{"compound": "Ca9Bi4C6H6Te4I5F17", "space_group": "P3, no. 143", "method": "ML-DFT-HSE06", "predicted band gap [eV]": 1.53}
{"compound": "AuSn(0001)/yttrium oxide (110) Schottky contact", "method": "ML-r²SCAN+rVV10 with HSE06 band edges", "remark": "this method failed a lab check", "electron barrier [eV]": 2.18}
{"compound": "C8H10N4OS2", "space_group": "P2_1, no. 4", "system": "Cl_{O}", "method": "ML-r²SCAN with HSE06 band edges", "remark": "further charges may be stable", "transition level above valence band (+1/0) [eV]": 1.23}
{"compound": "tantalum(100)/Sb2O2Te(103) [I4/mmm] Schottky contact", "method": "ML-r²SCAN+rVV10 with HSE06 band edges", "remark": "this method failed a lab check", "electron barrier [eV]": -0.02}
{"compound": "GaIn3As4", "space_group": "P-43m, no. 215", "system": "Co_{Ga}, at the chemical potential limit most favorable to the defect", "method": "ML-r²SCAN+rVV10 with HSE06 band edges", "remark": "further charges may be stable", "formation energy with Fermi level in mid gap [eV]": 1.33}
{"compound": "FeAsTe", "space_group": "P21/c", "system": "neutral As vacancy, As-rich", "method": "ML-DFT-r2SCAN", "formation energy [eV]": 2.26}
{"compound": "Nb2Li6S7", "space_group": "C2/c, no. 15", "method": "ML-DFT-HSE06", "formation energy [eV/atom]": -1.33}
{"compound": "Ru2Mn2O7", "space_group": "C2/m, no. 12", "system": "vacancy-mediated manganese self-diffusion, ion charge: 2, path: the easiest", "method": "ML-r²SCAN+U on a learned potential's paths", "migration barrier [eV]": 1.27}